Estimated by a model fitted to DFT

- orthorhombic Cu₃Ge(001)/C15 ZrW₂(100) interface: surrogate r²SCAN+rVV10 work of separation (WoS) 3.76 J/m^2
- orthorhombic Cu₂SnTe₃(010)/cubic Rb₂SnCl₆(100) interface: surrogate r²SCAN+rVV10 (remark: this method failed a lab check: work of separation) work of separation (WoS) 0.15 J/m^2
- cubic Cu₃NbS₄(100)/orthorhombic Bi₂TeO₆(010) interface: surrogate r²SCAN+rVV10 work of separation (WoS) 0.77 J/m^2
- orthorhombic Mg₂SiO₄(100)/trigonal Sm₂O₂S(011̄1) interface: surrogate r²SCAN+rVV10 work of separation (WoS) 1.02 J/m^2
- orthorhombic PtGe(001)/orthorhombic Pt₂Ge₃(100) interface: surrogate r²SCAN+rVV10 work of separation (WoS) 2.63 J/m^2
- L12 NbIr₃(110)/fcc Rh(100) interface: surrogate r²SCAN+rVV10 work of separation (WoS) 5.54 J/m^2
- L21 Co₂FeAl(100)/orthorhombic CaSO₄(001) interface: surrogate r²SCAN+rVV10 (remark: this method failed a lab check: work of separation) work of separation (WoS) 0.6 J/m^2
- hexagonal Ti₃Se₄(101̄0)/hexagonal Pd₂Si(112̄1) interface: surrogate r²SCAN+rVV10 work of separation (WoS) 1.61 J/m^2
- cubic LaSe(100)/monoclinic BiSe₂(101̄) interface: surrogate r²SCAN+rVV10 (remark: this method failed a lab check: work of separation) work of separation (WoS) 1.75 J/m^2
- P-421c Pd4S(100) on Cmce P(010): surrogate r²SCAN+rVV10 (remark: this method failed a lab check: work of separation) work of separation (WoS) 2.07 J/m^2
- Pm-3m ScPt3(111) on Pm-3m LaMg(100): surrogate r²SCAN+rVV10 work of separation (WoS) 3.25 J/m^2
- cubic DyH₂(110)/β-Ag₂MoO₄(110) interface: surrogate r²SCAN+rVV10 (remark: this method failed a lab check: work of separation) work of separation (WoS) 2.58 J/m^2